Estimates only: a machine-learned model predicted what each named method would give, and no value below is a calculation or measurement. Some random noise has been added.

The short answer is that the surrogate DFT-HSE06 E_b (> 0 is attractive) for neutral pair from neutral constituents for Pt on Si's site next to interstitial Na in ZrSiO4 (I41/amd) is 5.38 eV.
For WS2 monolayer with As substituting for W sitting right next to an empty W lattice site (remark: all defects neutral), we find the surrogate DFT-HSE06 defect-defect binding energy to be about 0.7 eV.
With surrogate DFT-HSE06, the neutral complex binding energy for MoSe2 monolayer containing a single Si atom replacing Se and an added Ag atom on top of the layer as nearest neighbours is 2.6 eV.
Note that the surrogate DFT-HSE06 complex binding energy (positive = bound) for neutral pair from neutral constituents for the complex formed by a ruthenium interstitial and arsenic substituting for selenium in 2H-WSe2 (P63/mmc, No. 194) is 1.51 eV.
The predicted complex binding energy (sum of the two neutral formation energies minus that of the neutral pair) for the 1NN complex of a single Pd adatom with Sb on the S sublattice in MoS2 monolayer, using surrogate DFT-HSE06, is 1.6 eV.
The surrogate DFT-HSE06 pair binding energy for neutral defects (positive if bound) for Bi on N's site next to Pd on Si's site in beta-Si3N4 (P63/m) is about 5.35 eV.
